Estimated by a model fitted to DFT

surrogate r2SCAN+rVV10 run on Nb (110) on a TaN-terminated ε-TaN-type TaN (11−21) substrate (remark: this method has passed no lab check, and failed one on pairs that react) finished: work of separation = 3.94 J/m²
surrogate r2SCAN+rVV10 run on C2/m CuAl (10-1)/Fm-3m Na2Se (111) interface (remark: this method failed a lab check: work of separation) finished: work of separation = 0.78 J/m²
surrogate r2SCAN+rVV10 run on Pm-3m Ti3InN (111)/P63/mmc Ti3AlC2 (0001) interface finished: work of separation = 4.65 J/m²
surrogate r2SCAN+rVV10 run on F-43m BeTe (110)/Cmc21 SrBi2Ta2O9 (100) interface finished: work of separation = 1.01 J/m²